Read every value below as a machine-learned estimate of what the stated method would give, not as a calculation or measurement. Some random noise has been added.

Here the interfacial segregation energy (energy at the preferred interface site, taking the semiconductor interior as zero) for a single Li interstitial at the Si(111) face beneath a layer of Rh (remark: an idealized interface) is given by surrogate r2SCAN as -1.34 eV.
Surrogate HSE06 predicts the incremental interstitial binding energy for a single F interstitial trapped by a monovacancy with one Ge substituted in its first shell in silicon (remark: all defects neutral) to be 2.82 eV.
In the case of a film of Pt(001) on IrO2(110) (rutile structure) with a sheet density of 8.0e14 H atoms per cm² at the interface (remark: not checked against measurements), the relaxed work of adhesion from surrogate r2SCAN is about 0.5 J/m2.
Surrogate HSE06 predicts the binding energy (cost of moving the two defects far apart, all species neutral) for interstitial Co with a single N interstitial as its nearest neighbour in Ge to be 1.8 eV.
We report the surrogate HSE06 binding energy (energy released when two neutral defects form a neutral pair) for an interstitial vanadium atom and one Ag atom in place of a host Ge atom on neighbouring sites in SiGe, ordered as zinc blende (the real alloy is random) as 1.84 eV.
Surrogate r2SCAN predicts the work of separation for Cr(110) on bixbyite-type Y2O3(110) with 0.25 ML of Cl trapped beneath the film (remark: not checked against measurements) to be about 0.8 J/m2.
Modelling one C atom in place of a host Si atom in the interfacial region of amorphous Zr0.9Y0.1O1.95/Si(001) (remark: an idealized interface; a learned potential made the glass) with surrogate r2SCAN, one finds that the dopant segregation energy (best interface site relative to the semiconductor interior, negative if the interface is preferred) is about -1.2 eV.
As for the 1NN complex of one Cu atom in an interstitial position with As occupying one La site in hexagonal La2O3, the neutral-pair binding energy with surrogate HSE06 comes out at 1.6 eV.
Evaluating the bulk-to-interface segregation energy for an interface between FeGe (FeSi type) and Ge(110) containing an interstitial N atom (remark: an idealized interface) with surrogate r2SCAN gives about -1.91 eV.
In the case of AlN containing P on the Al sublattice and an interstitial H atom as nearest neighbours, the binding energy (separated minus paired, all defects neutral) from surrogate HSE06 is 2.15 eV.
For a system consisting of a single B interstitial at the junction of Ir2Si (Co2Si type) and Si(111) (remark: an idealized interface), the surrogate r2SCAN segregation energy (final minus initial energy as the dopant leaves the semiconductor interior for the best interface site) is -3.26 eV.
What does surrogate HSE06 give for the neutral binding energy (referenced to the two isolated neutral defects, positive if pairing is favoured) of the 1NN complex of N at an interstitial site with Ru at a site normally held by Sn in rutile SnO2? 2.3 eV.
Q: What is the surrogate HSE06 pair binding energy (neutral charge states, negative if unbound) for the first-neighbour pair formed by the Te_O substitutional defect and Mn at an interstitial site in hexagonal La2O3? A: -0.3 eV.
As for interstitial Sc at the interface that Si(001) forms with RhSb (remark: an idealized interface), the segregation energy (final minus initial energy as the dopant leaves the semiconductor interior for the best interface site) with surrogate r2SCAN comes out at about -2.3 eV.
Density functional theory with surrogate r2SCAN puts the segregation energy (energy change on moving the dopant from inside the semiconductor to its most stable interface site) for the Li_i defect located at the Ge(001)/Tl boundary (remark: an idealized interface) at -0.6 eV.
Within surrogate r2SCAN+rVV10, the work of separation after relaxation for molybdenum disilicide-type MoSi2(001) coated with Re(0001), with 2.8e14 Cl atoms per square centimetre at the boundary (remark: this method has passed no lab check, and failed one on pairs that react) comes to 2.0 J/m2.
